Im-3m Mo(110) on a P6/mmm HfB2(11-20) substrate, fit 3 by ML-r2SCAN+rVV10 (remark: this method failed a lab check) -> work of separation 4.91 J/m2
P63/mcm Zr5Al3C(10-10) on a C2/m MgMoO4(110) substrate by ML-r2SCAN+rVV10 (remark: this method failed a lab check) -> work of separation 1.48 J/m2